Crystal & Space group & Theory & Ideal solar cell efficiency for a 0.5 μm thick absorber with direct absorption only [%] \\
\hline
CsRbMgBr$_4$ & P2$_1$/m, No. 11 & ML-r²SCAN+rVV10 shifted to the HSE06 gap & 0.1 \\
Be$_2$YbNCl$_3$ & P4/mmm, No. 123 & ML-r²SCAN+rVV10 shifted to the HSE06 gap & 10.0 \\
Al$_6$SiSb$_2$MoO$_{17}$ & P4bm, No. 100 & ML-r²SCAN shifted to the HSE06 gap & 0.5 \\
HfZr$_3$O$_9$ & Cc, No. 9 & ML-r²SCAN+U shifted to the HSE06 gap & 0.0 \\
Rb2TlRhCl6 & Fm-3m & ML-r²SCAN+rVV10 shifted to the HSE06 gap & 4.0 \\
Ba$_2$MnZrO$_6$ & Fm$\bar{3}$m, No. 225 & ML-r²SCAN+U shifted to the HSE06 gap & 1.7 \\
Nd$_2$Ce$_2$O$_7$ & Fd$\bar{3}$m, No. 227 & ML-r²SCAN shifted to the HSE06 gap & 0.2 \\
Ba$_2$Ga$_3$H$_5$Ru$_2$ & Cmmm, No. 65 & ML-r²SCAN shifted to the HSE06 gap & 17.9 \\
LiMn(CO$_3$)$_2$ & P$\bar{1}$, No. 2 & ML-r²SCAN+U shifted to the HSE06 gap & 1.8 \\
Ag$_3$CrO$_4$Cl & P4/nmm, No. 129 & ML-r²SCAN shifted to the HSE06 gap & 6.8 \\
ZnPdPt$_2$O$_6$ & Cmmm, No. 65 & ML-r²SCAN shifted to the HSE06 gap & 11.5 \\
V$_2$Ag$_2$SnN$_8$ & P2$_1$/c, No. 14 & ML-r²SCAN shifted to the HSE06 gap & 18.6 \\
Cu$_2$TiS$_3$ & Cc, No. 9 & ML-r²SCAN+rVV10 shifted to the HSE06 gap & 27.3 \\
Gd$_2$SF$_4$ & P4$_2$/mnm, No. 136 & ML-r²SCAN shifted to the HSE06 gap & 0.0 \\
Na$_2$Li$_2$Ca$_8$BiSb$_3$O$_4$ & Pmmm, No. 47 & ML-r²SCAN+rVV10 shifted to the HSE06 gap & 21.0 \\
CaP$_2$PbO$_6$F$_2$ & P$\bar{1}$, No. 2 & ML-r²SCAN shifted to the HSE06 gap & 0.0 \\